Learned estimates of DFT results for possibly hypothetical materials

We ran ML-r2SCAN and HSE06 on F10NbRa3 (Cmcm) and found that its total (electronic + ionic) dielectric constant is 10.2.
We ran ML-r2SCAN+rVV10 on GaRbSe2 (I-43d) and found that its hole effective mass is 1.14 m₀.